Read every value below as a machine-learned estimate of what the stated method would give, not as a calculation or measurement. Some random noise has been added.

Note that the ML-HSE06 capture energy (drop in energy on adding one neutral interstitial to the neutral cluster) for the Zr_i defect added to a cluster of four Mg substituted next to a vacancy in germanium is 1.7 eV.
The predicted pair binding energy for substitutional Na on the Ge site with Be on the Ge sublattice as its nearest neighbour in SiGe (remark: all defects neutral), using ML-HSE06, is 1.3 eV.
If ML-r2SCAN+rVV10 is used for an interface holding C at a dose of 6.9e14 cm^-2 between Bi(0001) and LaScO3(010) (orthorhombic perovskite structure) (remark: this method failed a lab check: a work of adhesion's change between two substrates), the resulting work of separation is about 0.4 J/m².
Turning to the Al interstitial paired with an extra Co atom between lattice sites at nearest-neighbour distance in Si (remark: all defects neutral), the ML-HSE06 pairwise binding energy amounts to 1.2 eV.
The value we adopt for the ML-r2SCAN segregation energy (energy change on moving the dopant from inside the semiconductor to its most stable interface site) of the P-on-Si substitution at the junction of Ga and SiGe(001) (remark: an idealized interface) is -0.93 eV.
In ML-r2SCAN, the interfacial segregation energy (energy at the preferred interface site, taking the semiconductor interior as zero) associated with interstitial Na at the interface between HfGe2 and Si(001) (remark: an idealized interface) is -1.05 eV.
Density functional theory with ML-r2SCAN+rVV10 puts the interfacial work of separation (both surfaces relaxed, impurity retained by the one that binds it more strongly) for the Cr(110)/Pd2Si(11-21) (Fe2P structure) boundary decorated with 1.2e15 atoms/cm² of C (remark: this method has passed no lab check, and failed one on pairs that react) at 1.42 J/m2.
ML-HSE06 predicts the neutral-pair binding energy (positive when the pair is more stable than its separate neutral parts) for Y on the Mo sublattice adjacent to Pd at a site normally held by Mo in monolayer MoS2 to be 1.3 eV.
As for the Ga-on-Si substitution at the SiGe(001) face beneath a layer of Ca (fcc) (remark: an idealized interface), the best-site segregation energy with ML-r2SCAN comes out at -0.7 eV.
Within ML-HSE06, the pair binding strength (energy by which the neutral pair lies below its separate neutral constituents) for zinc-blende ZnSe containing an interstitial O atom and substitutional Sb on the Se site as nearest neighbours comes to about 1.4 eV.
Here the defect-pair binding energy for the nearest-neighbour configuration of one Ge atom in place of a host Si atom and Zn on the Si sublattice in 4H-SiC (remark: all defects neutral) is given by ML-HSE06 as about 0.5 eV.
The ML-r2SCAN data give the interface segregation energy (lowest-energy interface site minus semiconductor bulk site) for Co at an interstitial site at the interface of amorphous HfTiO4 on Si(001) (remark: an idealized interface; a learned potential made the glass) as about -0.3 eV.
The relaxed film-substrate work of separation for the interface between In(101) and C49-type ZrSi2(001) containing 13.7 N atoms per square nanometre (remark: not checked against measurements), according to ML-r2SCAN, is 0.6 J/m².
